Estimated by a model fitted to DFT

At the ML-estimated r2SCAN+rVV10 level, a NbIr3(110) [Pm-3m]/ZrMo2(110) [Fd-3m] junction shows an interface separation energy of 6.39 J/m².
According to ML-estimated r2SCAN+rVV10, a NdPt2(110) [Fd-3m]/Sr2Nb2O7(010) [Cmc21] junction (remark: this method failed a lab check: work of separation) has an interface separation energy of 1.37 J/m².
According to ML-estimated r2SCAN+rVV10, P4/mmm NbIr(100) on P-6m2 ZrTe(11-20) has an interface separation energy of 3.22 J/m².
At the ML-estimated r2SCAN+rVV10 level, a TaO2(101) [P42/mnm]/Fe(110) [Im-3m] junction shows an interface separation energy of 2.99 J/m².